Surrogate-model predictions

| Compound | Symmetry | Method | Energy separation between the two highest valence bands [eV] |
|---|---|---|---|
| Ag4H3I | R-3m | ML-DFT (r2SCAN) | 0.021 |
| Rb8Ni3PdI8Br8 | Pmm2 | ML-r2SCAN+rVV10 | 0.040 |
| CdGa2Ge2Te2S6 | P21/c | ML-DFT (r2SCAN) | 0.002 |
| CsGeF3 | P21/m | ML-r2SCAN+rVV10 | 0.127 |